Estimated by a model fitted to DFT

bcc Cs(100) grown on cubic VN(100) was studied in surrogate r2SCAN+rVV10, where its interface separation energy equals 0.59 J/m^2.
bcc W(110) grown on tetragonal MgF<sub>2</sub>(110) was studied in surrogate r2SCAN+rVV10 (remark: this method failed a lab check: work of separation), where its interface separation energy equals 0.69 J/m^2.
B2 TiTc(100) grown on tetragonal Hf<sub>5</sub>Te<sub>4</sub>(110) was studied in surrogate r2SCAN+rVV10, where its interface separation energy equals 2.68 J/m^2.
orthorhombic Bi<sub>2</sub>TeO<sub>5</sub>(100) grown on cubic KTaO<sub>3</sub>(100) was studied in surrogate r2SCAN+rVV10, where its interface separation energy equals 0.39 J/m^2.